Machine-learned estimates follow: all values approximate what the named method would give, and none is a calculation or measurement. Some random noise has been added.

ML-HSE06 predicts the binding energy (drop in energy from two distant neutral defects to one neutral pair) for a single Ga atom replacing Ge next to a substitutional Pt atom in germanium to be 0.1 eV.
Next is the Ti_i defect in the interfacial region of VNi2 (relaxed from COD 1523674)/Ge(001) (remark: an idealized interface), where ML-r2SCAN puts the dopant segregation energy (positive if the dopant prefers the semiconductor interior to every interface site) at -2.44 eV.
What does ML-r2SCAN give for the relaxed separation energy per unit area of Ta(110)/AlF3(11-20) (rhombohedral trifluoride structure) with 10.1 atoms of B per square nanometre between film and substrate (remark: not checked against measurements)? 0.1 J/m².
The value we adopt for the ML-r2SCAN+rVV10 relaxed separation work of the Mo(110)-on-TaN-ended ε-Fe2N-type Ta2N(10-11) interface carrying N at 5.6 atoms per nm² (remark: this method has passed no lab check, and failed one on pairs that react) is 3.2 J/m².
Question: For Au(111)/O-ended PtCoO2(0001) (delafossite structure) with 0.43 ML of O between film and substrate (remark: this method has passed no lab check, and failed one on pairs that react), what is the interfacial work of separation in ML-r2SCAN+rVV10? Answer: about 0.85 J/m².
The ML-HSE06 value of the defect-pair binding energy (all species neutral, positive for attraction) for Hf substituting for Al in the first coordination shell of the B_Al substitutional defect in zinc-blende AlAs is about 0.3 eV.
With ML-HSE06, the complex binding energy (sum of the two neutral formation energies minus that of the neutral pair) for an extra Zr atom between lattice sites in the first coordination shell of an extra S atom between lattice sites in crystalline InGaZnO4, with Ga and Zn ordered in rows is 2.7 eV.
